Approximate values from a learned model for materials that may not exist:

TmAu(111) (Pm-3m) on a CuBSe<sub>2</sub>(103) (I-42d) substrate was studied in ML-r²SCAN+rVV10, where its interface dipole equals -1.61 eV.

Al<sub>8</sub>Mn<sub>4</sub>Yb in R3 was studied in ML-r²SCAN, where its interband imaginary permittivity ε″ at 0.75 eV equals 55.